{"formula": "SrCr2ReO6", "sg": "P-1", "xc": "ML-r²SCAN+U+rVV10", "estimated E_g [eV]": 1.20}
{"formula": "SrYPt₂Sb₂", "sg": "No. 164", "xc": "ML-r²SCAN", "plasma frequency [eV]": 3.83}
{"formula": "CeYI₃Br₃", "sg": "No. 148", "xc": "ML-HSE06", "high-frequency dielectric constant ε_∞": 3.50}
{"formula": "Sc₁₂Po₃Se₃S₂N₄", "sg": "No. 202", "case": "V_Se⁰ defect, Se-rich", "xc": "ML-r²SCAN+rVV10", "formation enthalpy [eV]": 4.29}
{"formula": "Sr₃SiSe₅", "sg": "No. 140", "case": "V_Se defect, at the allowed chemical potentials that minimize its formation energy", "xc": "ML-r²SCAN with HSE06 band edges", "remark": "further charges may be stable", "formation energy with the Fermi level at midgap [eV]": 1.48}
{"formula": "Au₆Sn₅", "sg": "No. 15", "xc": "ML-LDA", "bulk elastic modulus [GPa]": 102}
{"formula": "Ti₂Mn₂GaN₃", "sg": "No. 194", "xc": "ML-GGA-PBEsol", "estimated E_g [eV]": 0.00}
{"formula": "Sr₂Ta₅O₅", "sg": "No. 20", "xc": "ML-r²SCAN", "plasma frequency [eV]": 2.47}
{"formula": "Y16In7GaRe24", "sg": "Fmmm", "xc": "ML-r²SCAN", "shear modulus of elasticity [GPa]": 58}
{"formula": "aluminum hafnium oxide glass (Hf/(Al+Hf) = 0.17)", "xc": "ML-r²SCAN with HSE06's shift", "remark": "a learned potential made the glass; this method failed a lab check", "estimated Tauc bandgap E_g [eV]": 5.94}
{"formula": "LiRuO₃", "sg": "No. 148", "xc": "ML-r²SCAN", "high-frequency dielectric constant ε_∞": 7.83}
{"formula": "MgCo₂O₃", "sg": "No. 36", "xc": "ML-r²SCAN", "high-frequency dielectric constant ε_∞": 4.37}
{"formula": "HfAlTaOx glass (Hf:Al:Ta = 58:29:13)", "xc": "ML-r²SCAN+rVV10", "remark": "a learned potential made the glass", "volumetric mass density [g cm⁻³]": 7.90}
{"formula": "LaAl0.5Y0.5O3/LaLuO3 on LaSc0.25In0.75O3(001)", "xc": "an ML model of a dielectric-dependent hybrid+SOC", "remark": "this method failed a lab check", "valence band discontinuity ΔE_v (positive if higher in LaAl₀.₅Y₀.₅O₃) [eV]": -0.26}
{"formula": "Fe4Al3Ge", "sg": "P4/mmm", "case": "(104) surface", "xc": "ML-RPBE", "RPBE-calculated adsorption energy E_ads for CO [eV]": -1.69}
{"formula": "C-type Dy₂O₃(110) with a rhombohedral TiNb₃O₆(101̄1) overlayer", "xc": "ML-r²SCAN+rVV10 with HSE06 band edges", "remark": "4f levels left out", "valence band discontinuity ΔE_v (positive if higher in TiNb₃O₆) [eV]": 2.56}